A fitted model's guesses (not calculations).

At the ML-r2SCAN meta-GGA level, the Mg_Ni + Ni_Mg antisite pair in Ni3MgO4 [Pmn21] (charge: 0) shows a formation energy of a close antisite pair of 0.04 eV. According to ML-r2SCAN meta-GGA, the Y_Mg + Mg_Y antisite pair in MgYCo2 [Fm-3m] (charge: 0) has a formation energy of a close antisite pair of 0.56 eV. According to ML-r2SCAN meta-GGA, the S_Pb + Pb_S antisite pair in HgPb26S27 [Fm-3m] (charge: 0) has a formation energy of a close antisite pair of 3.40 eV. At the ML-r2SCAN meta-GGA level, the Fe_Mo + Mo_Fe antisite pair in Fe4MoTi [F-43m] (charge: 0) shows a formation energy of a close antisite pair of 0.14 eV. At the ML-r2SCAN meta-GGA level, the Po_Si + Si_Po antisite pair in SiPo2 [P21/c] (charge: 0) shows a formation energy of a close antisite pair of 2.16 eV. At the ML-r2SCAN meta-GGA level, the Pd_Cr + Cr_Pd antisite pair in PdCr3 [Cmmm] (charge: 0) shows a formation energy of a close antisite pair of 0.26 eV. At the ML-r2SCAN meta-GGA level, the Ca_Ni + Ni_Ca antisite pair in Ni3CaO7 [R-3] (charge: 0) shows a formation energy of a close antisite pair of 3.90 eV. According to ML-r2SCAN meta-GGA, the Na_Bi + Bi_Na antisite pair in trisodium bismuthide [P63/mmc] (charge: 0) has a formation energy of a close antisite pair of 2.68 eV. According to ML-r2SCAN meta-GGA, the Zr_Ti + Ti_Zr antisite pair in Ni2TiZr3 [Fd-3m] (charge: 0) has a formation energy of a close antisite pair of 0.57 eV. At the ML-r2SCAN meta-GGA level, As and S on each other's sites in Y4Ti3AsS4 [P212121] (charge: 0) shows a formation energy of a close antisite pair of 0.28 eV. According to ML-r2SCAN meta-GGA, the Ge_Fe + Fe_Ge antisite pair in Fe6VGe [R-3m] (charge: 0) has a formation energy of a close antisite pair of 0.30 eV. According to ML-r2SCAN meta-GGA, the gadolinium–germanium anti-site defect pair in Gd2 Ge1 O5 [C2/c] (charge: 0) has a formation energy of a close antisite pair of 3.72 eV. At the ML-r2SCAN meta-GGA level, the Mg_In + In_Mg antisite pair in TcIn14MgO24 [P1] (charge: 0) shows a formation energy of a close antisite pair of 0.01 eV. According to ML-r2SCAN meta-GGA, the Fe_Co + Co_Fe antisite pair in Co3FeN [Pm-3m] (charge: 0) has a formation energy of a close antisite pair of 0.59 eV. At the ML-r2SCAN meta-GGA level, the Al_Ge + Ge_Al antisite pair in Al5Ba5Ge [P-6m2] (charge: 0) shows a formation energy of a close antisite pair of 0.80 eV. According to ML-r2SCAN meta-GGA, the In_Sc + Sc_In antisite pair in In3CdSc6LiO15 [P-1] (charge: 0) has a formation energy of a close antisite pair of -0.23 eV. At the ML-r2SCAN meta-GGA level, the Ta_Ti + Ti_Ta antisite pair in Ta3TiTe6 [P6322] (charge: 0) shows a formation energy of a close antisite pair of 0.86 eV. According to ML-r2SCAN meta-GGA, the As_Si + Si_As antisite pair in TiAsSi [Pnma] (charge: 0) has a formation energy of a close antisite pair of 0.72 eV. According to ML-r2SCAN meta-GGA, the Na_Ti + Ti_Na antisite pair in Na2TiP [I41/amd] (charge: 0) has a formation energy of a close antisite pair of 1.52 eV. According to ML-r2SCAN meta-GGA, the Ca_Li + Li_Ca antisite pair in Ca4LiB3P6 [Im-3m] (charge: 0) has a formation energy of a close antisite pair of 1.07 eV. According to ML-r2SCAN meta-GGA, Ge and Mn on each other's sites in MnGe2 [I4/mmm] (charge: 0) has a formation energy of a close antisite pair of 1.93 eV. At the ML-r2SCAN+rVV10 level, the B_Ba + Ba_B antisite pair in Ba3BAs3 [Cmce] (charge: 0) shows a formation energy of a close antisite pair of 5.25 eV. According to ML-r2SCAN meta-GGA, the Hf_Sn + Sn_Hf antisite pair in SnHf7O16 [P1] (charge: 0) has a formation energy of a close antisite pair of -0.18 eV. At the ML-r2SCAN meta-GGA level, the C_O + O_C antisite pair in C23H32O6 [P1] (charge: 0) shows a formation energy of a close antisite pair of 1.43 eV.